Surrogate-model predictions

Task: estimate the ML-predicted HSE06 result for substitutional O on the Ge site adjacent to the V_Ge defect in SiGe, ordered as zinc blende (the real alloy is random) (remark: shallow levels aren't counted).
Answer: -1/-2 charge-state transition energy above the VBM 1 eV

Q: What does ML-HSE06 give for a complex of the Ga-on-O substitution and Nb at a site normally held by Zr at nearest-neighbour separation in monoclinic ZrO2 (P21/c) (remark: shallow levels aren't counted)?
A: The -1/-2 thermodynamic level (from VBM) is 4.32 eV.

Task: estimate the estimated HSE06 result for a single C atom replacing N next to Mg at a site normally held by B in hexagonal BN (remark: shallow levels aren't counted).
Answer: transition level above valence band (0/-1) 2.9 eV

Q: What does surrogate HSE06 give for Be on Hf's site next to Zr on Hf's site in baddeleyite-type HfO2 (remark: shallow levels aren't counted)?
A: The E(0/-2) − E_VBM is 1.4 eV.